Estimates for ideal, clean interfaces

Within surrogate r²SCAN+rVV10, the orthorhombic Cu2GeTe3(010)/cubic AlSb(100) interface (remark: this method failed a lab check: work of separation) is found to have a work of separation per unit area of 0.8 J/m2.

P21/m TaSe3(10-2) on Fm-3m BaTe(100) was studied in surrogate r²SCAN+rVV10 (remark: this method failed a lab check: work of separation), where its work of separation per unit area equals 0.4 J/m2.

Within surrogate r²SCAN+rVV10, the rhombohedral Al4C3(0001)/rhombohedral InSe(0001) interface is found to have a work of separation per unit area of 0.3 J/m2.

Within surrogate r²SCAN+rVV10, Cmcm Zr3AlN(010) on Pnnm PtGe2(101) is found to have a work of separation per unit area of 3.9 J/m2.

Within surrogate r²SCAN+rVV10, the enargite Cu3AsS4(010)/zircon-type GdVO4(100) interface is found to have a work of separation per unit area of 0.7 J/m2.

Within surrogate r²SCAN+rVV10, Cmce CoGe2(110) on Cmc21 BaZnF4(010) (remark: this method failed a lab check: work of separation) is found to have a work of separation per unit area of 0.5 J/m2.

Within surrogate r²SCAN+rVV10, the hexagonal Hf5Si3(10-11)/fcc Cu(100) interface is found to have a work of separation per unit area of 3.4 J/m2.

the orthorhombic BaAg2(011)/orthorhombic CaAg(111) interface was studied in surrogate r²SCAN+rVV10, where its work of separation per unit area equals 1.1 J/m2.

the orthorhombic YSi(010)/cubic YB6(110) interface was studied in surrogate r²SCAN+rVV10, where its work of separation per unit area equals 3 J/m2.

a Ba(110) coating on ilmenite-type ZnTiO3(0001) was studied in surrogate r²SCAN+rVV10 (remark: this method failed a lab check: a work of adhesion's change between two substrates), where its interface separation energy equals 1.8 J/m2.

the cubic LaZn(110)/orthorhombic Pt3Ge2(100) interface was studied in surrogate r²SCAN+rVV10, where its work of separation per unit area equals 3.4 J/m2.

the hexagonal C(0001)/tetragonal TaMoN(001) interface was studied in surrogate r²SCAN+rVV10, where its work of separation per unit area equals 0.6 J/m2.